Estimated by a model fitted to DFT

1. BAs [F-43m], Cd migration by the vacancy mechanism, zinc-blende, on B's site, paired with a vacancy of B, charge 0: ML-DFT-r2SCAN migration barrier 3.64 eV
2. 4H-silicon carbide, vacancy-assisted diffusion of substitutional Cu on Si sites, q = -2: ML-predicted DFT-HSE06 migration barrier 3.25 eV
3. wurtzite beryllium oxide, interstitial Ta (Ta(i)) diffusion, q = +1: ML-estimated DFT-HSE06 migration barrier 1.72 eV
4. GaSb [F-43m], Ti migration by the interstitial mechanism, zinc-blende, charge 0: estimated DFT-r2SCAN migration barrier 1.13 eV
5. garnet YAG, vacancy-assisted diffusion of substitutional C on O sites, q = -2: surrogate DFT-r2SCAN migration barrier 3.56 eV
6. SiO2 [P3221], N migration by the interstitial mechanism, α-quartz, charge +1: estimated DFT-r2SCAN migration barrier 1.38 eV
7. polar orthorhombic hafnium oxide, interstitial Cr (Cr(i)) diffusion, q = +2: ML-DFT-r2SCAN migration barrier 2.64 eV
8. SnO [P4/nmm], Si migration by the interstitial mechanism, tetragonal, charge 0: ML-DFT-r2SCAN migration barrier 0.91 eV